According to ML-r²SCAN with HSE06 band edges, P-site C (C(P)) in NaBaP (P-62m) (remark: further charges may be stable) has a transition level ε(0/-) measured from the VBM of 1.18 eV.
According to ML-r²SCAN with HSE06 band edges, a Cu monovacancy (V(Cu)) in CuCa2AlSe4 (I-42m) (remark: further charges may be stable) has a transition level ε(0/-) measured from the VBM of 0.30 eV.
According to ML-r²SCAN with HSE06 band edges, a Ge monovacancy (V(Ge)) in ordered Ca0.5Sr0.5GeO3 (C2/c) (remark: further charges may be stable) has a transition level ε(0/-) measured from the VBM of 2.59 eV.
At the ML-r²SCAN with HSE06 band edges level, Hf-site vanadium in LaCuHf2N4 (Cmcm) (remark: further charges may be stable) shows a transition level ε(0/-) measured from the VBM of 0.63 eV.
At the ML-r²SCAN with HSE06 band edges level, O-site C (C(O)) in aluminum oxide (R-3c) (remark: further charges may be stable) shows a transition level ε(0/-) measured from the VBM of 3.62 eV.
According to ML-HSE06, a S monovacancy (V(S)) in Li2MnSiS4 (Cm) (remark: further charges may be stable) has a transition level ε(0/-) measured from the VBM of 3.35 eV.
According to ML-r²SCAN with HSE06 band edges, an O interstitial (O(i)) in double perovskite Sr2ZnIrO6 (P21/c) (remark: further charges may be stable) has a transition level ε(0/-) measured from the VBM of 1.64 eV.
At the ML-DD-RSH-CAM level, Si-site Al (Al(Si)) in silicon disulfide (I-42d) (remark: further charges may be stable) shows a transition level ε(0/-) measured from the VBM of 1.05 eV.
According to ML-HSE06, N on O's site in Ag2ScInO4 (P-3m1) (remark: further charges may be stable) has a transition level ε(0/-) measured from the VBM of 0.82 eV.
At the ML-r²SCAN+rVV10 with HSE06 band edges level, Ba-site K (K(Ba)) in BaYCuSe3 (Cmcm) (remark: further charges may be stable) shows a transition level ε(0/-) measured from the VBM of 0.03 eV.
At the ML-HSE06 level, N-site Si (Si(N)) in germanium nitride (Fd-3m) (remark: further charges may be stable) shows a transition level ε(0/-) measured from the VBM of 2.63 eV.
According to ML-DD-RSH-CAM, Mg-site Li (Li(Mg)) in magnesium silicon nitride (Pna21) (remark: further charges may be stable) has a transition level ε(0/-) measured from the VBM of 1.48 eV.